Approximate values: calculated results with some random noise added.

The W_sep obtained with approximate r²SCAN+rVV10 for the rhombohedral CuAlO₂ (011̄2)/hexagonal BN (0001) interface is 0.19 J m-2.
Based on approximate r²SCAN+rVV10, the W_sep for the tetragonal WSi₂ (101)/hexagonal LaSeF (101̄0) interface (remark: this method failed a lab check: work of separation) is estimated at about 0.12 J m-2.
In approximate r²SCAN+rVV10, the W_sep associated with the monoclinic Nb₂Se₃ (101̄)/tetragonal Y₂BiO₂ (103) interface is 1.2 J m-2.
For the La (111)/layered boron nitride-structured BN (0001) interface (remark: this method failed its lab check), the W_sep expected from approximate r²SCAN+rVV10 is about 0.28 J m-2.
The W_sep that approximate r²SCAN+rVV10 assigns to the hexagonal Zr (0001)/hexagonal YGa₂ (101̄1) interface is 3.08 J m-2.
